Surrogate-model predictions for possibly hypothetical materials (not calculations)

When a-La–Sr–Ti–Zr–O (17.2 at.% La, 8.6 at.% Sr, 7 at.% Ti, 6.2 at.% Zr and 60.9 at.% O) is calculated with ML-r²SCAN (remark: a learned potential made the glass), the static k value is 21.3.